Machine-learning estimates, not calculations

Within ML-predicted r²SCAN+rVV10, P63/mmc ZrNi3(0001) on Im-3m Ta(110) is found to have a work of separation of 4.62 J/m².
BaSe(100) (Fm-3m) covered by MgB2(10-11) (P6/mmm) was studied in ML-predicted r²SCAN+rVV10 (remark: this method failed a lab check: work of separation), where its work of separation equals 0.66 J/m².
ZrPtGe(101) (Pnma) covered by CuAl(10-1) (C2/m) was studied in ML-predicted r²SCAN+rVV10, where its work of separation equals 3.2 J/m².
Within ML-predicted r²SCAN+rVV10, Pm-3m TbMg(111) on P63/mmc InSe(0001) (remark: this method failed a lab check: work of separation) is found to have a work of separation of 2.08 J/m².
P63/mmc Ti3AlC2(0001) on P2/c Lu2WO6(001) was studied in ML-predicted r²SCAN+rVV10 (remark: this method failed a lab check: work of separation), where its work of separation equals 3.44 J/m².
Within ML-predicted r²SCAN+rVV10, Rh(111) on MgB2(10−11) (aluminium diboride structure) (remark: this method has passed no lab check, and failed one on pairs that react) is found to have a work of separation of 4.2 J/m².
Nb4N5(001) (I4/m) covered by TiN(100) (Fm-3m) was studied in ML-predicted r²SCAN+rVV10, where its work of separation equals 3.85 J/m².
Within ML-predicted r²SCAN+rVV10, Fm-3m Pb(111) on P4/mmm FeNi(001) is found to have a work of separation of 2.41 J/m².
Within ML-predicted r²SCAN+rVV10, SrN6(113) (Fddd) covered by CuGaS2(101) (I-42d) is found to have a work of separation of 0.68 J/m².
NiSi(111) (Pnma) covered by Tm(10-11) (P63/mmc) was studied in ML-predicted r²SCAN+rVV10, where its work of separation equals 3.75 J/m².
I-4 Zr3Te(100) on Im-3m Li(110) was studied in ML-predicted r²SCAN+rVV10, where its work of separation equals 1.5 J/m².
Within ML-predicted r²SCAN+rVV10, Im-3m V(110) on P-6m2 MoC(10-10) is found to have a work of separation of 7.03 J/m².
Within ML-predicted r²SCAN+rVV10, Si(110) (Fd-3m) covered by FeAs2(010) (Pnnm) is found to have a work of separation of 2.44 J/m².
Pt3Ge(101) (I4/mcm) covered by Co2MnGa(100) (Fm-3m) was studied in ML-predicted r²SCAN+rVV10, where its work of separation equals 4.16 J/m².
Within ML-predicted r²SCAN+rVV10, Sc4C3(100) (I-43d) covered by TiSi(110) (Pnma) (remark: this method failed a lab check: work of separation) is found to have a work of separation of 2.42 J/m².
ZrGeO4(001) (I41/a) covered by VTc(100) (Pm-3m) was studied in ML-predicted r²SCAN+rVV10 (remark: this method failed a lab check: work of separation), where its work of separation equals 2.86 J/m².